Machine-learned estimates follow: all values approximate what the named method would give, and none is a calculation or measurement. Some random noise has been added.

Entry for the vacancy–Sc complex (VO–ScAl) in θ-Al2O3: ML-estimated HSE06 binding energy (positive if they attract) (between neutral defects) = 0.07 eV.
The ML-estimated HSE06 data give the total binding energy for the vacancy-centred B2Si2V cluster in α-germanium (remark: all defects neutral) as 0.1 eV.
For Y on Ge's site next to interstitial Ti in diamond-cubic Ge (Fd-3m), we find the ML-estimated HSE06 binding energy (positive if they attract) (between neutral defects) to be 1.9 eV.
For a system consisting of the Lu/SiGe (110) heterointerface hosting the Zr_i defect (remark: an idealized interface), the ML-estimated r2SCAN bulk-to-interface transfer energy (dopant energy at the best interface site minus that in the semiconductor) is -2.31 eV.
We report the ML-estimated HSE06 binding energy (positive if they attract) (between neutral defects) for the Cl-Sb pair (ClO–SbO) in C-type scandium(III) oxide as 2.8 eV.
Within ML-estimated r2SCAN, the bulk-to-interface segregation energy for an interstitial S atom at an interface site in the YTe (relaxed from COD 9008769)/Si (111) stack (remark: an idealized interface) comes to about -5.1 eV.
Density functional theory with ML-estimated r2SCAN puts the best-site segregation energy for substitutional In on the Si site at the interface that Si (001) forms with WGe$_2$ (remark: an idealized interface) at -1.2 eV.
Applied to a H_Si-Li_i pair in zinc-blende Si0.5Ge0.5 (F-43m, no. 216, compositionally ordered alloy), ML-estimated HSE06 gives the E_bind (neutral defects, positive = bound) as about 1.37 eV.
The entry for Pd (111) on MoC (10$\bar{1}$0) with 4.9 B atoms per square nanometre between them (remark: this method has passed no lab check, and failed one on pairs that react) records the ML-estimated r²SCAN+rVV10 relaxed adhesion energy (work per area to split the interface, minimized over which surface keeps the impurity) as 3.1 J/m2.
Applied to a layer of TiAl (101) on a substrate of Ti-terminated Ti$_2$SnC (0001) with Cr at 5.8 atoms per nm² sandwiched between them (remark: this method has passed no lab check, and failed one on pairs that react), ML-estimated r²SCAN+rVV10 gives the interfacial work of separation (both surfaces relaxed, impurity retained by the one that binds it more strongly) as 3.1 J/m2.
According to ML-estimated r2SCAN, the segregation energy (best interface site versus semiconductor bulk, negative values favour pile-up) for one S atom in an interstitial position at the HfH$_2$/Si (001) interface (remark: an idealized interface) equals -2.51 eV.
Within ML-estimated HSE06, the E_b (neutral defects, positive = bound) for a defect pair of interstitial C and a Ga substitutional on Si in zincblende GeSi (modeled as an ordered alloy) comes to 0.71 eV.
For reference, the ML-estimated HSE06 pair binding energy (energy cost of separating the pair) for neutral pair from neutral constituents for the copper–bromine complex (Cuᵢ–Br_N) in hexagonal BN is about 2.4 eV.
